{"compound": "Cs2(HF2)F", "space_group": "Immm", "method": "ML-r²SCAN+rVV10", "predicted least direct gap [eV]": 6.96}
{"compound": "Ca3Sn4Se7", "space_group": "R-3m, no. 166", "method": "ML-hybrid DFT (HSE06)", "predicted least direct gap [eV]": 0.89}
{"compound": "Y3MgRhPb4S11", "space_group": "P1, no. 1", "method": "ML-r²SCAN+rVV10", "predicted least direct gap [eV]": 1.25}
{"compound": "Cs10Rb5Br12F3", "space_group": "C2/c, no. 15", "method": "ML-r²SCAN+rVV10", "predicted least direct gap [eV]": 4.79}
{"compound": "Li3CaCoRhF11", "space_group": "P-1, no. 2", "method": "ML-hybrid DFT (HSE06)", "predicted least direct gap [eV]": 2.40}
{"compound": "PtOI2", "space_group": "R-3, no. 148", "method": "ML-r²SCAN+rVV10", "predicted least direct gap [eV]": 0.90}
{"compound": "Ca(NH3)ICl", "space_group": "P1, no. 1", "method": "ML-hybrid DFT (HSE06)", "predicted least direct gap [eV]": 5.21}
{"compound": "CH6N2O3", "space_group": "P1, no. 1", "method": "ML-DFT (r2SCAN)", "predicted least direct gap [eV]": 5.00}
{"compound": "Cu4Mn9O13", "space_group": "R3m, no. 160", "method": "ML-r²SCAN+U", "predicted least direct gap [eV]": 0.97}
{"compound": "CaNd2Ga2O7", "space_group": "Cc", "method": "ML-DFT (r2SCAN)", "remark": "4f levels left out", "predicted least direct gap [eV]": 4.45}
{"compound": "TaC2H6TeCl5", "space_group": "Cmc21, no. 36", "method": "ML-r²SCAN+rVV10", "predicted least direct gap [eV]": 2.05}
{"compound": "Sc2CdO4", "space_group": "Pnma, no. 62", "method": "ML-DFT (r2SCAN)", "predicted least direct gap [eV]": 3.30}
{"compound": "Pr4TeSeO4", "space_group": "Pm, no. 6", "method": "ML-DFT (r2SCAN)", "remark": "4f levels left out", "predicted least direct gap [eV]": 2.10}
{"compound": "RbScMo2O8", "space_group": "P-3m1, no. 164", "method": "ML-DFT (r2SCAN)", "predicted least direct gap [eV]": 4.18}
{"compound": "NaSb2F7", "space_group": "Cm, no. 8", "method": "ML-r²SCAN+rVV10", "predicted least direct gap [eV]": 5.03}
{"compound": "lanthanum oxide", "space_group": "Fd-3m, no. 227", "method": "ML-DFT (r2SCAN)", "predicted least direct gap [eV]": 4.25}
{"compound": "LiGaSnO4", "space_group": "P-1, no. 2", "method": "ML-hybrid DFT (HSE06)", "predicted least direct gap [eV]": 4.28}
{"compound": "C9H12NiI4O4", "space_group": "P-1, no. 2", "method": "ML-r²SCAN+rVV10", "predicted least direct gap [eV]": 1.45}
{"compound": "C6H7K2NO9Se", "space_group": "P-1, no. 2", "method": "ML-r²SCAN+rVV10", "predicted least direct gap [eV]": 2.41}
{"compound": "Be4Si2AlPN8", "space_group": "P1, no. 1", "method": "ML-DFT (r2SCAN)", "predicted least direct gap [eV]": 5.37}
{"compound": "TlAlGe2Se6", "space_group": "P-1, no. 2", "method": "ML-hybrid DFT (HSE06)", "predicted least direct gap [eV]": 2.41}
{"compound": "K3GdCl6", "space_group": "C2, no. 5", "method": "ML-r²SCAN+rVV10", "predicted least direct gap [eV]": 4.34}
{"compound": "NaTlRuF6", "space_group": "P312, no. 149", "method": "ML-hybrid DFT (HSE06)", "predicted least direct gap [eV]": 2.43}
{"compound": "TlAlF6", "space_group": "P-1, no. 2", "method": "ML-DFT (r2SCAN)", "predicted least direct gap [eV]": 3.91}
{"compound": "BiMo2F11", "space_group": "Ibam, no. 72", "method": "ML-r²SCAN+U", "predicted least direct gap [eV]": 2.52}
{"compound": "NbSeI", "space_group": "R3m, no. 160", "method": "ML-hybrid DFT (HSE06)", "predicted least direct gap [eV]": 1.45}
{"compound": "Sb2Sn2TeS4", "space_group": "P-3m1, no. 164", "method": "ML-HSE06+D3", "predicted least direct gap [eV]": 0.51}
{"compound": "Mg5Al2As6", "space_group": "Pbam, no. 55", "method": "ML-DFT (r2SCAN)", "predicted least direct gap [eV]": 0.78}
{"compound": "Sc3Pr5O12", "space_group": "Ia-3d, no. 230", "method": "ML-hybrid DFT (HSE06)", "remark": "4f levels left out", "predicted least direct gap [eV]": 4.72}
{"compound": "C13H18BrNO", "space_group": "P-1, no. 2", "method": "ML-hybrid DFT (HSE06)", "predicted least direct gap [eV]": 4.51}
{"compound": "C20H16SrN6O10", "space_group": "P-1", "method": "ML-r²SCAN+rVV10", "predicted least direct gap [eV]": 2.34}
{"compound": "tI16-B2CO", "method": "ML-DFT (r2SCAN)", "predicted least direct gap [eV]": 2.80}